Approximate values from a learned model for possibly hypothetical materials (not simulated directly):

Calculations on the interface of β-Al0.75In0.25GaO3 with β-Al1.25In0.25Ga0.5O3 on β-Al0.5In0.5GaO3(001) with an ML model of a dielectric-dependent hybrid + spin-orbit coupling (remark: this method failed a lab check) yield a VBO (β-Al0.75In0.25GaO3 relative to β-Al1.25In0.25Ga0.5O3) of 0.2 eV.

With ML-r²SCAN+rVV10, we obtain for Fm-3m ScS(100) on I41/amd YSi2(001) (remark: this method failed a lab check) an interface separation energy of 1.1 J m⁻².